These calculated values have been blurred a little, so none is exact.

The short answer is that the approximate r²SCAN ε(-/2-) − E$_v$ for the complex formed by a H interstitial defect and the Mo vacancy (H$_{\mathrm{i}}$–V$_{\mathrm{Mo}}$) in 2H-MoS$_2$ (P6$_3$/mmc, #194) is 0.51 eV.
If approximate r²SCAN is used for crystalline Ti$_3$AlC$_4$ deposited on a-ZrO$_2$ (remark: a learned potential made the glass), the resulting unrelaxed W$_{ad}$ is 4.33 J m⁻².
The approximate HSE data give the ε(+/0) − E$_v$ for the complex formed by a substitutional Cu impurity at the Zn site and a substitutional Al impurity at the Zn site (CuZn–AlZn) in wurtzite ZnO as about 2.7 eV.
The entry for a Σ17(410) Mo grain boundary interstitially co-doped with S (site 1) and O (site 2) records the approximate LDA (VASP, on a learned potential's structure) E$_{seg}$ per defect as -1.36 eV.
Based on approximate r²SCAN, the E$_{seg}$ per defect for a (10$\bar{1}$2) grain boundary in Ru with a vacancy at the tight site in a 3-fold supercell is estimated at -1.18 eV.
For the complex formed by the C vacancy and a substitutional S impurity at the C site (VC–SC) in 4H-SiC, the association energy (positive means attraction) for neutral defects expected from approximate HSE is 2.83 eV.
System: Fdd2 Sr3P4(010) on Pnma GeS(100); functional: approximate r²SCAN+rVV10 with HSE06 band edges; ΔE$_c$ (film relative to the substrate): 0.4 eV.
The short answer is that the approximate r²SCAN ΔE relative to the closest pair (lowest found, q = -2, d = 4.56 Å) for the complex formed by the Zn vacancy and a substitutional Mg impurity at the Zn site (VZn–MgZn) in zincite (ZnO) is -0.3 eV.
In the approximate r²SCAN description of O (interstitial) at the boundary between the GaP layer and the underlying Si(001) (1.69×10¹⁴ per cm²), the bulk-to-interface segregation energy ΔE$_{seg}$ (GaP bulk reference) is about -1.5 eV.
The E(impurity at interface) − E(impurity in bulk Ge) that approximate HSE assigns to Pb in place of Ge or Si at the interface of Ge on Si(001) (1.69×10¹⁴ per cm²) is about -0.01 eV.
The table lists the approximate r²SCAN+rVV10 with HSE06 band edges ΔE$_c$ (top layer relative to the bottom layer) for monolayer molybdenum disulfide stacked on monolayer tungsten disulfide as -0.30 eV.
Within approximate r²SCAN+rVV10 with HSE06 band edges, the ΔE$_c$ (top layer relative to the bottom layer) for monolayer ZrSeS stacked on monolayer palladium diselenide comes to -0.9 eV.
Checked the approximate r²SCAN migration energy barrier along the [0 1 0] direction for Ge migration by the interstitial mechanism in Al2O3 (C2/m, θ-phase, charge +4) (remark: In r2SCAN a form with the displaced host atom further from the guest, or the host further rearranged, lies up to 0.2 eV below the lowest compact form) and got about 1.9 eV.
The E(impurity at interface) − E(impurity in bulk Ge) that approximate HSE assigns to Te substituting for Ge or Si at the Ge/Si(110) heterointerface (1.59×10¹⁴ per cm²) is about 0.0 eV.
For magnesium silicide (111) deposited on antimony selenide (100), we find the approximate r²SCAN+rVV10 with HSE06 band edges ΔE$_c$ (film relative to the substrate) to be about -0.32 eV.
